Calculated results with some random noise added

Within approximate r²SCAN, Pd_i migration in Si2N2O (No. 36) (orthorhombic, neutral) is found to have a migration energy (Em) parallel to [0 0 1] of 0.42 eV.

Interstitial vanadium diffusion in lithium tantalum oxide (LiTaO3) (No. 161) (rhombohedral, +2 charge state, unpaired electrons: 3) was studied in approximate HSE, where its migration barrier for 3D percolation equals 2.52 eV.